Machine-learning estimates for known or invented materials (not simulated directly).

When hexagonal RuAg₃In₇DyLa₃ (P6̄m2, No. 187) is calculated with ML-r²SCAN, the formation energy from the elements is -0.48 eV per atom. We ran ML-r2SCAN+rVV10 on AlSiTe (R-3m) (remark: without LO-TO splitting) and found that its maximum zone-center phonon frequency (no LO-TO splitting) is 493 cm^-1. We ran ML-r²SCAN on CsLaV2O7 (P4/mmm) and found that its average electron effective mass is 1.71 m₀. When triclinic Se₅H₁₅NO₆V₂ (P1̄, No. 2) is calculated with ML-r2SCAN+rVV10, the hole effective mass is 7.6 m₀. When amorphous Bi₀.₅₈Zr₀.₄₂Ox is calculated with ML-r2SCAN with HSE06's shift (remark: a learned potential made the glass; this method failed a lab check), the predicted optical band gap Eg from the Tauc plot is 3.46 eV. When a-Si–Sc–O–N (33 at.% Si, 5.4 at.% Sc, 37 at.% O and 24.7 at.% N) is calculated with ML-r²SCAN (remark: a learned potential made the glass), the predicted gap with tail states is 3.11 eV. When TaN(101̄0) (P6̄2m) on top of BAs(110) is calculated with ML-r2SCAN+rVV10 with HSE06 band edges (remark: this method failed a lab check), the n-type SBH is 1.37 eV. We ran ML-r²SCAN on hexagonal Sc₃Co₂Si₆Rh (P6₃/mmc, No. 194) and found that its shear modulus μ is 86 GPa.